# Neural-network predictions

* amorphous Si86Ca14 oxynitride with 65% N: ML-r²SCAN+rVV10 (remark: a learned potential made the glass) ρ 2.9 g/cm3
* glassy 67.5GeO2-16.6Bi2O3-15.9Ga2O3 (mol%): ML-r²SCAN+rVV10 (remark: a learned potential made the glass) ρ 5.5 g/cm3
* glassy 75.9La2O3-9.3Y2O3-14.8BaO (mol%): ML-r²SCAN+rVV10 (remark: a learned potential made the glass) ρ 6.0 g/cm3
* glassy Si13Ge11Se76: ML-r²SCAN+rVV10 (remark: a learned potential made the glass) ρ 3.8 g/cm3
* glassy Ga4Se96: ML-r²SCAN+rVV10 (remark: a learned potential made the glass) ρ 4.2 g/cm3
* glassy 87SiO2-13Na2O (mol%): ML-r²SCAN+rVV10 (remark: a learned potential made the glass) ρ 2.3 g/cm3
* glassy 57MgO-21.2Al2O3-17SiO2-4.8HfO2 (mol%): ML-r²SCAN+rVV10 (remark: a learned potential made the glass) ρ 3.3 g/cm3
* glassy Sb22In12Ge66: ML-r²SCAN+rVV10 (remark: a learned potential made the glass) ρ 5.8 g/cm3
* glassy La0.56Hf0.23Y0.21O0.824N0.527: ML-r²SCAN+rVV10 (remark: a learned potential made the glass) ρ 6.7 g/cm3
* amorphous As14S28Se58: ML-r²SCAN+rVV10 (remark: a learned potential made the glass) ρ 3.7 g/cm3
* glassy Si0.52W0.38Mg0.1O2.113N0.111: ML-r²SCAN+rVV10 (remark: a learned potential made the glass) ρ 4.0 g/cm3
* glassy 69.5Ta2O5-22GeO2-8.5SiO2 (mol%): ML-r²SCAN+rVV10 (remark: a learned potential made the glass) ρ 6.8 g/cm3
* glassy 60.5Al2O3-31.9SrO-7.6Ta2O5 (mol%): ML-r²SCAN+rVV10 (remark: a learned potential made the glass) ρ 4.0 g/cm3
* melt-quenched amorphous W87Ti8Zr5: ML-r2SCAN (remark: a learned potential made the glass) ρ 16.4 g/cm3
* amorphous Ni72Ta28: ML-r2SCAN (remark: a learned potential made the glass) ρ 12.3 g/cm3
* glassy As26Si14Ge14Se46: ML-r²SCAN+rVV10 (remark: a learned potential made the glass) ρ 4.1 g/cm3